Estimates from a network trained on simulations for real and hypothetical materials (not calculations):

ZnVAsO6 (P-31c, trigonal)
functional: ML-r²SCAN
remark: without LO-TO splitting
top zone-centre optical mode: 767 1/cm

Sr3LuP6N8O8 (Pbca, orthorhombic)
functional: ML-r²SCAN
remark: without LO-TO splitting
top zone-centre optical mode: 1301 1/cm

Y3Co8Ni (R-3m, rhombohedral)
functional: ML-r²SCAN
remark: without LO-TO splitting
top zone-centre optical mode: 295 1/cm

K2ReCl6 (R-3, rhombohedral)
functional: ML-r2SCAN+rVV10
remark: without LO-TO splitting
top zone-centre optical mode: 345 1/cm

DyNi4Sr (F-43m, cubic)
functional: ML-r²SCAN
remark: without LO-TO splitting
top zone-centre optical mode: 250 1/cm

AgAl24O36 (P2/m)
functional: ML-r²SCAN
remark: without LO-TO splitting
top zone-centre optical mode: 944 1/cm

Mg2Sn2AsP3 (C2, monoclinic)
functional: ML-r²SCAN
remark: without LO-TO splitting
top zone-centre optical mode: 355 1/cm

Sc14Ga2Sn7PbO32 (R3m, rhombohedral)
functional: ML-HSE
remark: without LO-TO splitting
top zone-centre optical mode: 744 1/cm